K3TiTlZnF10 in R3m | ML-r2SCAN | hole mass 2.26 m_e
Pb₀.₄Zr₀.₂₉Hf₀.₁₇P₀.₁₄O₁.₆₇ glass | ML-r2SCAN with HSE06's shift (remark: a learned potential made the glass; this method failed a lab check) | predicted Tauc gap 3.71 eV